Provenance: each value below was estimated by a machine-learned model emulating the named method, and none was calculated or measured. Some random noise has been added.

The ML-predicted DFT-r2SCAN functional places the work of separation (relaxed separated slabs minus the joined interface, per unit area, with the impurity on its preferred side) for a layer of RuAl (110) on a substrate of TiC (001) with N at 4.0 atoms per nm² sandwiched between them (remark: not checked against measurements) at 2.5 J/m^2.
If ML-predicted r2SCAN+rVV10 is used for the Y (0001)/MoN (10-10) interface with 7.8 N atoms per square nanometre (remark: this method has passed no lab check, and failed one on pairs that react), the resulting impurity-modified work of separation is 1.0 J/m^2.
Checked the ML-predicted r2SCAN+rVV10 interfacial work of separation for the W (110)/ScB<sub>2</sub> (10-11) boundary decorated with N impurities at 8.4e14 cm⁻² (remark: this method has passed no lab check, and failed one on pairs that react) and got 3.6 J/m^2.
Within ML-predicted r2SCAN+rVV10, the relaxed film-substrate work of separation for a layer of Nb (110) on a substrate of BaO-terminated BaTiO<sub>3</sub> (001) with Cr at a coverage of 1/4 ML sandwiched between them (remark: this method failed a lab check: a work of adhesion's change between two substrates) comes to 1.2 J/m^2.
Question: For the Sb (0001)/Mo-terminated Mo<sub>3</sub>Si (001) boundary decorated with 6.3 atoms of H per square nanometre (remark: not checked against measurements), what is the relaxed interfacial work of separation in ML-predicted DFT-r2SCAN? Answer: 1.2 J/m^2.
If you need the relaxed separation work (lower of the values for leaving the impurity on the film or on the substrate) for the Cd (0001)/CaO (110) junction incorporating 1.2e15 Si atoms per square centimetre (remark: not checked against measurements), ML-predicted DFT-r2SCAN gives 0.8 J/m^2.
For α-cristobalite-structured SiO<sub>2</sub> (101) covered first with F at a coverage of 0.75 ML and then with Pd (111) (remark: not checked against measurements), the ML-predicted DFT-r2SCAN relaxed work of separation (cost per unit area of detaching the film, with the impurity on the more favourable face) is 0.5 J/m^2.
For reference, the ML-predicted DFT-r2SCAN impurity-modified work of separation for a film of RuAl (110) on LaAlO<sub>3</sub> (10-14) with a sheet density of 2.5e14 Al atoms per cm² at the interface (remark: not checked against measurements) is 1.3 J/m^2.
Next is Ru (0001) on LiTaO<sub>3</sub> (10-10) with S at a dose of 7.1e14 cm^-2 where the two meet (remark: not checked against measurements), where ML-predicted DFT-r2SCAN puts the relaxed interfacial work of separation at 0.13 J/m^2.
ML-predicted DFT-r2SCAN film-substrate work of separation (including relaxation, with the impurity remaining on the surface where it is more stable) for Fe (110) in contact with NiGe (011) across an interface containing 7.5e14 atoms/cm² of C (remark: not checked against measurements): 2.3 J/m^2.
The separation energy per unit area (after relaxation, impurity kept on the side that minimizes the energy) for Ru (0001)/O-terminated PdCoO<sub>2</sub> (0001) with S at a dose of 2.1e14 cm^-2 between film and substrate (remark: this method has passed no lab check, and failed one on pairs that react), according to ML-predicted r2SCAN+rVV10, is about 2.59 J/m^2.
We report the ML-predicted DFT-r2SCAN work of separation after relaxation for the Ir (111)/Na<sub>2</sub>O (111) interface with 3.8 atoms/nm² of Cl (remark: not checked against measurements) as about 0.7 J/m^2.
ML-predicted DFT-r2SCAN | Si<sub>2</sub>N<sub>2</sub>O (110) covered first with 6.9 atoms of H per square nanometre and then with Pt (001) (remark: not checked against measurements) | separation energy per unit area (after relaxation, impurity kept on the side that minimizes the energy) | about 1.0 J/m^2
The ML-predicted r2SCAN+rVV10 number for the relaxed separation work of Ir (111) on baddeleyite-structured ZrO<sub>2</sub> (111) with 1.0e15 C atoms per square centimetre trapped beneath the film (remark: this method failed a lab check: a work of adhesion's change between two substrates) is 1.19 J/m^2.
ML-predicted DFT-r2SCAN work of adhesion (energy per area to part the interface into relaxed surfaces, leaving the impurity where the energy is lower) for Cu (111) on RuO<sub>2</sub> (100) with N at 6.3 atoms per nm² trapped beneath the film (remark: not checked against measurements): about 1.4 J/m^2.
If you need the relaxed work of separation (cost per unit area of detaching the film, with the impurity on the more favourable face) for a layer of Pb (001) on a substrate of TaN-terminated ε-TaN-structured TaN (11-21) with an amount of C equivalent to 1.56 ML sandwiched between them (remark: this method has passed no lab check, and failed one on pairs that react), ML-predicted r2SCAN+rVV10 gives about 0.5 J/m^2.
The ML-predicted DFT-r2SCAN work of separation (relaxed, with the impurity staying on whichever surface gives the lower energy) for the interface between RuAl (110) and WC-terminated W<sub>2</sub>C (110) containing C at a dose of 1.0e15 cm^-2 (remark: not checked against measurements) is 2.9 J/m^2.
